Within ML-DFT (r2SCAN), RuZn<sub>3</sub>Sc<sub>7</sub>Zr<sub>2</sub>Hf<sub>4</sub> (113) in P4/mmm, tetragonal is found to have a work function φ of 3.69 eV.
Within ML-hybrid DFT (HSE06), O on N's site in Hf2N2S in P-3m1 (remark: further charges may be stable) is found to have a charge-state transition level (+/0) referenced to the VBM of 1.74 eV.
HfMgN<sub>2</sub> in R-3m, rhombohedral was studied in ML-hybrid DFT (HSE06), where its formation enthalpy equals -1.52 eV per atom.
Th<sub>2</sub>AgK<sub>3</sub>O<sub>6</sub> in P-42<sub>1</sub>m, tetragonal was studied in ML-DFT (r2SCAN), where its high-frequency relative permittivity equals 3.58.
Within ML-DFT (r2SCAN), NbAlPbCaO<sub>6</sub> in R3, rhombohedral (remark: without LO-TO splitting) is found to have a highest phonon wavenumber at q = 0 (without LO–TO splitting) of 834 cm⁻¹.
a-La<sub>0.6</sub>Al<sub>0.4</sub>O<sub>1.29</sub>P<sub>0.14</sub> in contact with 4H-SiC was studied in ML-r2SCAN with hybrid band edges (remark: a learned potential made the glass; this method failed a lab check), where its electron tunneling barrier equals 0.82 eV.
SnSr<sub>2</sub>SiN<sub>4</sub> in P2<sub>1</sub>, monoclinic was studied in ML-DFT (r2SCAN), where its static ε<sub>r</sub> equals 15.4.
Lu2Hf3 in Cmcm was studied in ML-DFT (r2SCAN), where its electron-phonon resistivity at 300 K equals 92 micro-ohm cm.
ScGa<sub>2</sub> in contact with InGaP<sub>2</sub>(001) was studied in ML-DFT (r2SCAN), where its interfacial energy σ equals 0.12 J m⁻².
Within ML-DFT (r2SCAN), one carbon and one nitrogen atom with their lattice sites swapped in MgCN<sub>2</sub> in R-3m, rhombohedral (charge: 0) is found to have an E<sub>f</sub> (close antisite pair) of 3.24 eV.
Within ML-r2SCAN+rVV10, CuLu<sub>2</sub>FrSe<sub>4</sub> in P2/m, monoclinic is found to have a formation enthalpy of -1.65 eV per atom.
cobalt containing dissolved iron at 450 kelvin was studied in ML-DFT (r2SCAN), where its ΔG<sub>seg</sub> (bulk → GB) equals -0.16 eV.
Nb<sub>3</sub>MnS<sub>6</sub> (11-22) in P6<sub>3</sub>22, hexagonal was studied in ML-RPBE, where its CH<sub>3</sub> adsorption energy (RPBE) equals 0.41 eV.
Within ML-r2SCAN+rVV10, monolayer GeS on 1T-TaSe2 is found to have an ideal work of separation (unrelaxed) of 0.32 J m⁻².
Within ML-r2SCAN+rVV10, KZnP in Pnma (temperature: 300) is found to have an average lattice thermal conductivity κ<sub>L</sub> at 300 K without isotope scattering (Boltzmann transport equation, r2SCAN) of 2.91 W/mK.
Y<sub>2</sub>BaCl<sub>8</sub> (100) in C2/m, monoclinic was studied in ML-DFT (r2SCAN), where its ionization energy equals 8.02 eV.
the a-SiO<sub>2</sub>/a-HfO<sub>2</sub> heterostructure with a ternary oxide interlayer of 75 cation% B and 25 cation% Dy was studied in ML-DFT (r2SCAN) (remark: a learned potential made the glass; this method failed a lab check; the HfO2 is largely crystalline), where its shift in threshold voltage equals -0.230 V.
Within an ML model of a dielectric-dependent hybrid+SOC, SrHfO3/Ba0.5Pb0.5HfO3 on PbHf0.75Ti0.25O3(001) (remark: this method failed a lab check) is found to have an E<sub>v</sub>(SrHfO<sub>3</sub>) - E<sub>v</sub>(Ba<sub>0.5</sub>Pb<sub>0.5</sub>HfO<sub>3</sub>) of -0.92 eV.
BaSrZn4F12 in Cmcm was studied in ML-DFT (r2SCAN), where its electron band mass equals 0.51 m₀.
Within ML-DFT (r2SCAN), Ir<sub>4</sub>Cr<sub>2</sub>Ta<sub>2</sub>Mg<sub>2</sub>Hf in I4mm, tetragonal is found to have a bulk modulus of 186 GPa.
W<sub>4</sub>Mn<sub>3</sub>C<sub>7</sub> (01-18) in R-3m, rhombohedral was studied in ML-DFT (r2SCAN), where its work function φ equals 4.51 eV.
Within ML-r2SCAN+rVV10, Ge<sub>6</sub>TeSe<sub>5</sub> in C2/m, monoclinic is found to have a bulk modulus of 54 GPa.
amorphous Al65Lu35 oxide was studied in ML-DFT (r2SCAN) (remark: a learned potential made the glass), where its static relative permittivity equals 10.7.
Within ML-HSE06+SOC, an indium arsenide/In<sub>0.25</sub>Al<sub>0.125</sub>Ga<sub>0.625</sub>P heterostructure, pseudomorphic on In<sub>0.5</sub>Al<sub>0.5</sub>P(110) (remark: this method failed a lab check) is found to have an E<sub>v</sub>(InAs) - E<sub>v</sub>(In<sub>0.25</sub>Al<sub>0.125</sub>Ga<sub>0.625</sub>P) of 0.87 eV.